Within ML-r2SCAN with HSE06 band edges, Mn_Sc in ScNbO4 (P2/c) (remark: further charges may be stable) is found to have a (0/-) CTL below the CBM of 2.23 eV.
Within ML-r2SCAN, Al4Zn2In5 (P2/m) is found to have a cell volume per atom of 20.7 Å3/atom.
ScPtSb (F-43m) was studied in ML-r2SCAN, where its highest phonon frequency ω_max equals 258 cm⁻¹.
Within ML-r2SCAN, Ta3WMo2 (P321) is found to have an interband contribution to ε_2 at 1.5 eV of 21.8.
Within ML-HSE06, of the electrons alone, at long wavelengths, Sr3Ga2O6 (P21) is found to have a n of 1.76.
Within ML-r2SCAN, YPd8Ga4 (I4mm) is found to have an interband contribution to ε_2 at 0.75 eV of 58.
Within ML-r2SCAN+rVV10 with HSE06 band edges, Nd_Cd in SrTm2CdS5 (F-43m) (remark: further charges may be stable; 4f levels left out) is found to have a (+/0) CTL below the CBM of 0.06 eV.
C14H20N2NiO8S2 (P-1) was studied in ML-r2SCAN+rVV10 shifted to the HSE06 gap, where its theoretical maximum power conversion efficiency of a 0.5 μm thick solar cell from direct absorption equals 0.3 %.
Within ML-r2SCAN, Sn3MnIr2 (P4/mmm) (remark: probably metallic, and in good metals electrons carry most of the heat) is found to have a glass limit of κ_lat of 0.617 W/mK.
Within ML-r2SCAN, Tl4P2O7 (P21/m) is found to have a frequency of the most intense IR-active phonon of 1003 cm⁻¹.
Within ML-r2SCAN+rVV10, the Sr-terminated SrZrO3(010)/Al(111) interface (remark: this method failed a lab check) is found to have an effective work of adhesion min(W_sep, 2γ_metal) of 0.95 J/m².
Within ML-r2SCAN shifted to the HSE06 gap, FrAg(ClO3)2 (C2/m) is found to have a photon energy at which the direct absorption coefficient reaches 10 μm⁻¹ of 5.67 eV.